Estimates for ideal, clean interfaces

Crystal & Theory & Remark & Result \\
\hline
In (101)–Sr-terminated SrZrO$_3$ (101) interface & ML-r2SCAN+rVV10 & this method failed a lab check: a work of adhesion's change between two substrates & work of separation (WoS) 0.7 J m-2 \\
V$_3$B$_4$ (001) on a Ti (10$\bar{1}$0) substrate & ML-r2SCAN+rVV10 & - & work of interfacial separation 5.3 J m-2 \\
TaBO$_4$ (110) on a SmSF (001) substrate & ML-r2SCAN+rVV10 & - & work of interfacial separation 0.7 J m-2 \\
W$_5$Si$_3$ (100) on an Ag$_2$BaGeS$_4$ (001) substrate & ML-r2SCAN+rVV10 & this method failed a lab check: work of separation & work of interfacial separation 1.4 J m-2 \\
Cmcm HfGe2(010) on I-42m Cu2ZnGeSe4(101) & ML-r2SCAN+rVV10 & this method failed a lab check: work of separation & work of interfacial separation 1.9 J m-2 \\
Ag (111)–ZrSi$_2$ (001) interface & ML-r2SCAN+rVV10 & this method has passed no lab check, and failed one on pairs that react & work of separation (WoS) 2 J m-2 \\
BiO$_2$ (100) on a hexagonal GaN (11$\bar{2}$0) substrate & ML-r2SCAN+rVV10 & - & work of interfacial separation 1.2 J m-2 \\
Fm-3m LaSb(100) on Fm-3m PrH2(110) & ML-r2SCAN+rVV10 & - & work of interfacial separation 1 J m-2 \\
WP$_2$ (010) on a HfRu (110) substrate & ML-r2SCAN+rVV10 & - & work of interfacial separation 2.9 J m-2 \\
Pa-3 PdAs2(111) on R-3m KErTe2(0001) & ML-r2SCAN+rVV10 & this method failed a lab check: work of separation & work of interfacial separation 0.5 J m-2 \\
Pd$_3$Sn (111) on a Ti$_2$O$_3$ (0001) substrate & ML-r2SCAN+rVV10 & - & work of interfacial separation 2.2 J m-2 \\
NiSi$_2$ (111) on a HgF$_2$ (111) substrate & ML-r2SCAN+rVV10 & this method failed a lab check: work of separation & work of interfacial separation 2.1 J m-2 \\
Hf$_2$S (10$\bar{1}$0) on a ThN (111) substrate & ML-r2SCAN+rVV10 & - & work of interfacial separation 2.3 J m-2 \\
AlB2-type YSi$_2$ (10$\bar{1}$1) on a Pd$_3$Te$_2$ (021) substrate & ML-r2SCAN+rVV10 & - & work of interfacial separation 2 J m-2 \\
P63/mmc Ti2AlC(0001) on P-4m2 AlInAs2(100) [zincblende (110)] & ML-r2SCAN+rVV10 & this method failed a lab check: work of separation & work of interfacial separation 2.8 J m-2 \\
Pd$_4$S (001) on a ferroelectric orthorhombic ZrO$_2$ (100) substrate & ML-r2SCAN+rVV10 & this method failed a lab check: work of separation & work of interfacial separation 1.4 J m-2 \\